Surrogate-model predictions for real and hypothetical materials (not calculations):

Formula & Symmetry & Case & Method & Formation enthalpy [eV] \\
\hline
Hf2Ti3IrC3N2 & I4/mmm & neutral C vacancy, C-rich & ML-r2SCAN & 0.3 \\